Estimates for ideal, clean interfaces

Fm-3m Pt(100) on P4/mmm K2PdCl4(100); estimated r2SCAN+rVV10 (remark: this method failed a lab check: work of separation); work of separation: 0.28 J m⁻²
P63mc InN(0001)B on P42/nmc HfO2(101); estimated r2SCAN+rVV10; work of separation: 2.73 J m⁻²